| Compound | Symmetry | Functional | Remark | Result |
|---|---|---|---|---|
| Sc₃VSn₂C₂ | P3m1 | ML-r2SCAN | - | bare plasma frequency ωpl 3.70 eV |
| PbTmFe₄O₇ | P2₁ | ML-r2SCAN+U | - | shear modulus 33.5 GPa |
| lorándite TlAsS₂ | - | ML-HSE06 | - | predicted VBM–CBM gap 2.17 eV |
| La₂Mg₁₄AsH₄₅Rh₇ | Cmc2₁ | ML-r2SCAN | - | predicted VBM–CBM gap 0.00 eV |
| C₁₃H₁₆O₄S | P2₁ | ML-r2SCAN+rVV10 | - | electron effective mass m* 7.2 m_0 |
| Sr₃Zn₆Sb₄As₂ | R3̄ | ML-r2SCAN and r2SCAN+rVV10 | - | static dielectric constant ε0 22.3 |
| Hg0.0625Mg0.9375S/Al0.75Ga0.25P on GaP(001) | - | ML-HSE06 + spin-orbit coupling | this method failed a lab check | conduction band lineup (Al₀.₇₅Ga₀.₂₅P measured from Hg₀.₀₆₂₅Mg₀.₉₃₇₅S) -0.13 eV |
| Ag₁₀Te | P3̄ | ML-r2SCAN+rVV10 | - | incompressibility 95 GPa |